All results below come from a machine-learned surrogate that estimates what the named method would give; none is a calculation or measurement. Some random noise has been added.

The surrogate HSE06 binding energy (neutral pair relative to its separate neutral parts, positive if bound) for the nearest-neighbour configuration of a single Se atom replacing Ge and a single Re atom replacing Ge in SiGe, ordered as zinc blende (the real alloy is random) is about 1.7 eV.
With surrogate HSE06, the pair binding strength (energy by which the neutral pair lies below its separate neutral constituents) for the F-on-Ge substitution adjacent to interstitial N in Ge (Fd-3m) is 2.7 eV.
For a complex of the Bi-on-Si substitution and the Cr interstitial at nearest-neighbour separation in SiGe, ordered as zinc blende (the real alloy is random) (remark: all defects neutral), the surrogate HSE06 binding energy is about 0.10 eV.
Surrogate HSE06 complex binding energy (sum of the two neutral formation energies minus that of the neutral pair) for a complex of a single Na interstitial and the F_Si substitutional defect at nearest-neighbour separation in silicon: 1.8 eV.
For reference, the surrogate HSE06 neutral binding energy (referenced to the two isolated neutral defects, positive if pairing is favoured) for the first-neighbour pair formed by the Au_Ge substitutional defect and an interstitial H atom in SiGe, ordered as zinc blende (the real alloy is random) is 1.58 eV.
Going by surrogate HSE06, the sequential binding energy (energy with which the preformed neutral cluster holds one further neutral interstitial) for an extra H atom between lattice sites attached to a cluster of three N substituted next to a vacancy in silicon should be 3.01 eV.
Surrogate HSE06 puts the incremental interstitial binding energy for silicon containing interstitial S attached to a monovacancy with one Ga substituted in its first shell (remark: all defects neutral) at 5.76 eV.
Here the trap binding energy (last interstitial only, all species neutral, positive if trapped) for a cluster of two Be substituted next to a vacancy in germanium after capturing the Ta interstitial is given by surrogate HSE06 as about 2.91 eV.
